A hydrogen interstitial defect in Y3AsN4 in I-43m, No. 217 was studied in ML-HSE06 (remark: further charges may be stable), where its transition level above valence band (+1/0) equals 1.0 eV.

Chlorine replacing oxygen in WMgO4 in P2/c, No. 13 was studied in ML-HSE06 (remark: further charges may be stable), where its transition level above valence band (+1/0) equals 3.8 eV.

F vacancy in NaBiTi2O2F8 in C2 was studied in ML-DD-RSH-CAM (remark: further charges may be stable), where its transition level above valence band (+1/0) equals 5.4 eV.

Within ML-HSE06, a sulfur-on-magnesium antisite in ordered Mg0.5Zn0.5S in Pmn21, No. 31 (remark: further charges may be stable) is found to have a transition level above valence band (+1/0) of 0.9 eV.

Fluorine replacing tellurium in InGeTe3 in R-3, No. 148 was studied in ML-r²SCAN+rVV10 with HSE06 band edges (remark: further charges may be stable), where its transition level above valence band (+1/0) equals 1.0 eV.

Within ML-HSE06, Pa vacancy in CsPaAs2 in P63/mmc (remark: further charges may be stable) is found to have a transition level above valence band (+1/0) of 0.6 eV.

Interstitial Ta in LaTa3O9 in P21/m was studied in ML-HSE06 (remark: further charges may be stable), where its transition level above valence band (+1/0) equals 4.1 eV.

Within ML-r²SCAN+rVV10 with HSE06 band edges, a hydrogen interstitial defect in Ag2Y2BaGeTe2S5 in P42/m, No. 84 (remark: further charges may be stable) is found to have a transition level above valence band (+1/0) of 1.1 eV.